Surrogate-model predictions

compound, functional, work of separation [J/m^2]
I4_1/a CaWO4(001) on top of I4_1/a SrMoO4(112), estimated r2SCAN+rVV10, 0.92
F-43m SiC(100) on top of Pm-3m Sr3BiN(110), estimated r2SCAN+rVV10, 1.91
Fd-3m MgCu2(111) on top of Fm-3m Ir(111), estimated r2SCAN+rVV10, 4.15
C2/m Pt3Si(110) on P6/mmm BaAg5(10-10), estimated r2SCAN+rVV10, 2.38